Lu4Ga7SnSbC3 (space group P4/mmm) was studied in ML-DFT-r2SCAN, where its states at Fermi level with spin-orbit coupling equals 0.247 per eV per atom.

La21 Ru8 Sr3 Zn1 Zr7 (space group Pmn2_1) was studied in ML-DFT-r2SCAN, where its reflectance (450 nm) equals 53.7 %.

Within ML-DFT-r2SCAN, Mn2 Ni7 (space group P-62c) is found to have a reflectance (dip in reflectance) of 55.2 %.

C10H16ClLiN4S2 (space group C2/c) was studied in ML-r2SCAN+rVV10, where its hole density of states mass equals 10.3 m_e.